H and Cs on each other's sites in Cs3NaP4H8O16 in P-1 (charge: 0) was studied in ML-r2SCAN, where its E_f (close antisite pair) equals 2.11 eV.

A substitutional molybdenum impurity at the vanadium site (Mo_V) in orthorhombic VMg2N3 in Cmc21, #36 (in the growth that favours it most) was studied in ML-r2SCAN with HSE06 band edges (remark: further charges may be stable), where its energy of defect formation with the Fermi level at the gap centre equals -0.02 eV.

the K0.5Ag0.5TaO3/LaAl0.75Y0.25O3 heterojunction, coherently strained to (001)-oriented AgNbO3 was studied in an ML model of a dielectric-dependent hybrid + SOC (remark: this method failed a lab check), where its ΔE_v (first layer relative to the second layer) equals 0.24 eV.

R-3m PdCoO2(01-12) on Fm-3m PbSe(100) was studied in ML-r2SCAN+rVV10 (remark: this method failed a lab check), where its ideal work of separation equals 0.92 J/m2.

Within ML-r2SCAN with HSE06's shift, amorphous Al79B21 oxide (remark: a learned potential made the glass; this method failed a lab check) is found to have a predicted band gap energy by the Tauc method of 5.97 eV.

rhombohedral SiMnC2O6 in R-3, #148 was studied in ML-r2SCAN+U, with HSE06's ε∞, where its static dielectric constant ε_0 equals 8.0.

SrCaAl2Si2N6 in P1 was studied in ML-r2SCAN, where its static dielectric constant ε_0 equals 12.4.

monoclinic CuSbF5 in C2/c, #15 was studied in ML-HSE06, where its predicted energy gap equals 4.27 eV.

the sodium tantalate/Sr0.5Ca0.5Sn0.75Ge0.25O3 heterojunction, coherently strained to (001)-oriented PrScO3 was studied in an ML model of a dielectric-dependent hybrid + SOC (remark: this method failed a lab check), where its ΔE_v (first layer relative to the second layer) equals 0.39 eV.

SrSiF in R-3m (at 300 K) was studied in ML-r2SCAN, where its isotopically pure κ_ph equals 8.3 W/mK.

Hf18Zr2Ti3Nb in C2221 was studied in ML-r2SCAN, quasi-harmonic to first order, where its r²SCAN orientation-averaged coefficient of linear thermal expansion at 300 K equals 6.9 10⁻⁶/K.

Within ML-r2SCAN, ScZrSiN in P4/mmm is found to have a formation energy of -1.31 eV per atom.

Within ML-r2SCAN+rVV10, monolayer GeSe on Td-MoTe2 is found to have a work of adhesion W_adh for rigid separation of 0.34 J/m2.

indium phosphide (100) contacted by Nb3Pt was studied in ML-r2SCAN, where its interfacial energy σ equals 0.17 J/m2.

Within ML-r2SCAN+U, monoclinic PdCu2F8 in C2/m, #12 is found to have an effective mass of holes of 6.4 mₑ.

Within ML-HSE06 + SOC, Al0.75Ga0.25As0.5P0.5/InP on In0.5Al0.5As(001) (remark: this method failed a lab check) is found to have a ΔE_v (first layer relative to the second layer) of 0.10 eV.

Within ML-r2SCAN with HSE06 band edges, germanium(110) contacted by ErAu2 (remark: this method failed a lab check; 4f levels left out) is found to have an electron barrier height of 0.50 eV.

Within ML-r2SCAN, the orthorhombic Nb2Si(012) surface in Fddd, #70 is found to have a work function φ of 4.07 eV.

Within ML-HSE06, orthorhombic LiLaBaS3 in Cmcm, #63 is found to have a predicted energy gap of 2.93 eV.

Li dissolved in Co at 600 K was studied in ML-r2SCAN, where its free energy of grain boundary segregation equals -0.24 eV.

Interstitial lead diffusion in monoclinic PbSe2O5 (lead diselenite) in P21/c, #14 (ion charge: 1, path: the easiest) was studied in ML-r2SCAN on a learned potential's paths, where its migration barrier equals 0.48 eV.

triclinic NiFe2Mn3P6O24 in P1, #1 was studied in ML-r2SCAN+U, where its incompressibility equals 145 GPa.

c-BN(110) contacted by TaSn2 was studied in ML-r2SCAN with HSE06 band edges (remark: this method failed a lab check), where its electron barrier height equals 2.67 eV.

The oxygen self-interstitial (O_i) in triclinic TaGe2SbW2O15 in P-1, #2 was studied in an ML model of the study of a defect (r2SCAN, against HSE06's band edges) (remark: further charges may be stable), where its E_form (mid-gap Fermi level, growth conditions favoring the defect) equals 3.08 eV.